Estimates for ideal, clean interfaces

Formula; Functional; Remark; Work of separation [J/m²]
PtTe(0001) on top of SrCaGe(001); ML-r2SCAN+rVV10; this method failed a lab check: work of separation; 0.96
Pm-3m CoAl(110) on Pca21 HfO2(110); ML-r2SCAN+rVV10; this method failed a lab check: work of separation; 1.94
Pd2Si(0001) on top of CuAu3(111); ML-r2SCAN+rVV10; -; 2.52
Fdd2 PdF4(010) on Fm-3m HfO2(111); ML-r2SCAN+rVV10; -; 1.29
YbIn(111) on top of fcc Co(111); ML-r2SCAN+rVV10; -; 2.76
film of Be(0001) on NiGe(210); ML-r2SCAN+rVV10; this method has passed no lab check, and failed one on pairs that react; 2.66
LaH2(111) on top of ScVO4(100); ML-r2SCAN+rVV10; this method failed a lab check: work of separation; 1.77
SiTe2(10-10) on top of PmPo(100); ML-r2SCAN+rVV10; -; 1.07